Approximate values from a learned model (not simulated directly)

- monoclinic MnRbHP3O10 in C2/c, (110) face: ML-r2SCAN E_vac − E_VBM 6.2 eV
- monoclinic BiCa2K3O6 in C2/m, (10-1) face: ML-r2SCAN E_vac − E_VBM 4.1 eV
- ZnBe2Se3 in Cmc21, (100) surface: ML-r2SCAN+rVV10 E_vac − E_VBM 6.4 eV
- trigonal LiRbGeF6 in P312, (0001) face: ML-r2SCAN E_vac − E_VBM 7.4 eV
- triclinic PuCeCa3Cs2H2I12 in P-1, (01-1) face: ML-r2SCAN+rVV10 E_vac − E_VBM 4.3 eV
- RbYSe2 in P63/mmc, (10-10) surface: ML-r2SCAN E_vac − E_VBM 4.5 eV
- monoclinic Zn3Si5Re4O6N10 in Cm, (010) face: ML-r2SCAN E_vac − E_VBM 5.1 eV
- orthorhombic PtPbO2 in Imma, (121) face: ML-r2SCAN E_vac − E_VBM 4.6 eV
- orthorhombic PdCrGaO5 in Amm2, (111) face: ML-r2SCAN E_vac − E_VBM 5.9 eV
- hexagonal Ni2GaS5B in P-62c, (11-24) face: ML-r2SCAN+U E_vac − E_VBM 5.8 eV
- monoclinic AuSrF5 in P2_1/m, (201) face: ML-r2SCAN E_vac − E_VBM 8.1 eV
- rhombohedral CdNaPO4 in R-3, (0001) face: ML-r2SCAN E_vac − E_VBM 5.9 eV
- monoclinic CrNiO2 in P2_1/m, (100) face: ML-r2SCAN+U E_vac − E_VBM 4.6 eV
- monoclinic LaTl2RbSeTe2 in P2_1/m, (001) face: ML-r2SCAN+rVV10 E_vac − E_VBM 4.1 eV
- monoclinic C11H16BNO4 in P2_1, (001) face: ML-r2SCAN+rVV10 E_vac − E_VBM 5.5 eV
- trigonal GaSrSeS in P-3m1, (0001) face: ML-r2SCAN+rVV10 E_vac − E_VBM 5.6 eV
- orthorhombic CoSBr in P2_12_12_1, (001) face: ML-r2SCAN+rVV10 E_vac − E_VBM 6.0 eV
- orthorhombic Al2Y2SrTe7 in Cmcm, (130) face: ML-r2SCAN E_vac − E_VBM 5.2 eV
- SbBO4 in I41/amd, (001) surface: ML-r2SCAN E_vac − E_VBM 7.9 eV
- tetragonal MgNa2GeSe4 in I4/mmm, (102) face: ML-r2SCAN E_vac − E_VBM 5.0 eV
- trigonal LiSbTeO6 in P-31c, (11-22) face: ML-r2SCAN E_vac − E_VBM 7.6 eV
- cubic ordered Mg0.25Zn0.75Se in P-43m, (100) face: ML-r2SCAN E_vac − E_VBM 5.9 eV
- tetragonal ZnSn2GeO4 in I-42d, (001) face: ML-r2SCAN E_vac − E_VBM 4.9 eV
- tetragonal InSbS4 in I-4, (100) face: ML-r2SCAN E_vac − E_VBM 6.5 eV